At the ML model of a dielectric-dependent hybrid+SOC level, the PbTi0.5Sn0.5O3/KTaO3 heterojunction, coherently strained to (001)-oriented PbHfO3 (remark: this method failed a lab check) shows an E_v(PbSn0.5Ti0.5O3) - E_v(KTaO3) of 0.61 eV.

According to ML-r2SCAN with HSE06 band edges, an aluminum atom occupying a zirconium lattice site (AlZr) in calcium zirconate (CaZrO3) (#62) (remark: further charges may be stable) has a charge-state transition level (0/-) referenced to the VBM of 1.20 eV.